Surrogate-model predictions

[ML-predicted r²SCAN+rVV10] Ce(111)/spinel-structured MgGa₂O₄(001) (remark: this method failed a lab check: a work of adhesion's change between two substrates): W_sep = 1.6 J/m²
[ML-predicted r²SCAN+rVV10] film of YGe(001) on CoSn₂(100): W_sep = 1.6 J/m²